(110) InClF2 surface [C2221], from the bulk band edges by ML-HSE06 -> ionization potential 9.59 eV
LaP3O9 [C2221], (110) surface, from the bulk band edges by ML-r2SCAN -> ionization potential 6.80 eV
Zn2SiO4 [Pbca], (001) surface, from the bulk band edges by ML-r2SCAN -> ionization potential 7.69 eV
Cs2CdCl4 [Pnma], (001) surface, from the bulk band edges by ML-HSE06 -> ionization potential 7.19 eV
(10-14) ScAlO3 surface [R-3], from the bulk band edges by ML-r2SCAN -> ionization potential 7.55 eV
(010) Ga7AlTe12 surface [P-1], from the bulk band edges by ML-HSE06 -> ionization potential 5.29 eV
(010) Cr(BF4)2 surface [C2/c], from the bulk band edges by ML-r2SCAN+U -> ionization potential 7.03 eV
(100) Zr3TeO8 surface [Pc], from the bulk band edges by ML-HSE06 -> ionization potential 6.54 eV
(110) TlYCdTe3 surface [Cmcm], from the bulk band edges by ML-r2SCAN -> ionization potential 4.72 eV
(100) RbGd2LiSe4 surface [Cmcm], from the bulk band edges by ML-r2SCAN+rVV10 -> ionization potential 5.11 eV
Sn3PbO8 [Pbcn], (110) surface, from the bulk band edges by ML-r2SCAN -> ionization potential 8.11 eV
(1-10) Y4MnReO10 surface [P-1], from the bulk band edges by ML-r2SCAN -> ionization potential 4.28 eV
(110) CuIrF6 surface [C2/c], from the bulk band edges by ML-HSE06 -> ionization potential 8.79 eV
BiV3O6 [P63/mcm], (11-20) surface, from the bulk band edges by ML-r2SCAN+U -> ionization potential 4.63 eV
(10-11) K3Nb3O6(GaO3)2 surface [P-62m], from the bulk band edges by ML-HSE06 -> ionization potential 6.74 eV
(310) Cs2Li2TiTe4 surface [C222], from the bulk band edges by ML-HSE06 -> ionization potential 4.69 eV